Approximate values: calculated results with some random noise added.

With the approximate r2SCAN functional, the E_mig along [0 0 1] for Cu_i diffusion in rutile GeO2 (doubly positive, unpaired electrons: 1) works out to about 0.33 eV.
Within the approximate r2SCAN approximation, the migration barrier in the (0 0 1) plane for K_i diffusion in 4H-SiC (singly positive) (remark: r2SCAN's barrier changed by -0.42 eV from the smaller supercell to the larger, so it may not be converged in the cell's size; At the highest saddle the closed shell isn't the lowest electronic state) takes the value 2.07 eV.
What does approximate r2SCAN give for the E_mig along [0 1 0] of the zinc–vacancy pair moving on the nickel sublattice in orthorhombic NiSi? 1.98 eV.
Approximate HSE06 predicts the migration barrier in the (0 0 1) plane for La_i diffusion in bulk 2H-WS2 (triply positive) (remark: r2SCAN's barrier changed by -0.44 eV from the smaller supercell to the larger, so it may not be converged in the cell's size) to be 1.4 eV.
In the case of Pd_i diffusion in zinc-blende GaP (net charge 0), the 3D migration energy barrier E_m from approximate HSE06 is 0.51 eV.
Note on Al_i diffusion in anatase TiO2 (triply positive): 3D migration energy barrier E_m with approximate r2SCAN is about 0.9 eV.
In the approximate HSE06 description of Co_i diffusion in diamond-cubic Ge (singly positive, unpaired electrons: 2) (remark: The search reached its limit of time before it had tried every likely hop, so a lower path is likelier than usual), the 3D migration energy barrier E_m is 0.20 eV.
Property: 3D migration energy barrier E_m; system: the germanium–vacancy pair moving on the gallium sublattice in zinc-blende GaSb (doubly negative); approximate r2SCAN value: about 1.83 eV.
Entry for Sn_i diffusion in bixbyite Y2O3 (net charge +4): approximate r2SCAN 3D migration energy barrier E_m = 1.98 eV.
Approximate HSE06 predicts the E_mig along [0 0 1] for B_i diffusion in monoclinic ZrO2 (triply positive) to be about 1.11 eV.
The approximate r2SCAN E_mig along [0 1 0] for Ag_i diffusion in ordered crystalline InGaZnO4 (singly positive) is 0.1 eV.
Approximate HSE06 | the lithium–vacancy pair moving on the calcium sublattice in fluorite-type CaF2 (triply negative) (remark: The guest and the vacancy have formal charges of one sign, so they may repel, and be kept together only by the definition) | 3D migration energy barrier E_m | 2.10 eV
Entry for As_i diffusion in rutile TiO2 (net charge +5) (remark: The test that the top is a first-order saddle didn't settle): approximate r2SCAN E_mig along [0 0 1] = 0.7 eV.
We consider the tantalum–vacancy pair moving on the gold sublattice in fcc Au, for which the approximate r2SCAN 3D migration energy barrier E_m is 2.43 eV.
